| compound | space group | case | theory | remark | result |
|---|---|---|---|---|---|
| Im-3m W(110) on F-43m InAs(100) | - | - | ML-r²SCAN+rVV10 with HSE06 band edges | this method failed a lab check | barrier height ΦBn -0.01 eV |
| ThTa2O7(130) surface | C2/m | - | ML-DFT-r2SCAN | - | valence band maximum below the vacuum level 6.71 eV |
| scandium | P6_3/mmc | dilute Mn impurity | ML-DFT-r2SCAN | - | heat of solution with respect to the pure elemental solute 0.29 eV |
| Hg2OCl(11-1) surface | P-1 | - | ML-RPBE | - | DFT-RPBE adsorption energy E_ads of N 2.73 eV |
| aluminium sulfide(102) surface | P2_1/c | from the bulk band edges | ML-r²SCAN+rVV10 | - | valence band maximum below the vacuum level 6.93 eV |
| MgBeTe2 | Pmc2_1 | interstitial Te (Te_i) diffusion, path: the easiest | ML-HSE06 on a learned potential's paths | - | migration barrier 0.25 eV |
| 1L-ZrSe2/Cu(100) | - | - | ML-r²SCAN+rVV10 with HSE06 band edges | this method failed a lab check | barrier height ΦBn 0.25 eV |
| NbVMoRu(100) surface | F-43m | - | ML-BEEF-vdW, on RPBE's structures | - | Cl adsorption energy (BEEF-vdW) -2.35 eV |